Estimated by a model fitted to DFT

With ML-estimated HSE06, we obtain for Zn in place of one Hf atom next to a Co interstitial in Hf0.5Zr0.5O2 in hafnia's polar orthorhombic form, with Hf and Zr in alternate (001) planes a binding energy of the pair in charge state -2 of 0.74 eV. With ML-predicted HSE06, we obtain for the Fe_Al-S_N pair in wurtzite AlN (remark: shallow levels aren't counted) a 0/-1 ionization level above the VBM of 5.57 eV. With ML-predicted HSE06, we obtain for an extra Li atom between lattice sites immediately neighbouring K occupying one Ga site in β-Ga2O3 a complex binding energy with E_F at the conduction band's bottom of 1.23 eV. Calculations on a complex of substitutional Na on the Mg sublattice and P in place of one Mg atom in MgO (Fm-3m) with estimated HSE06 yield an energy released by the reaction Na_Mg(-1) + P_Mg(-1) → Na_Mg–P_Mg(-2) of -0.12 eV.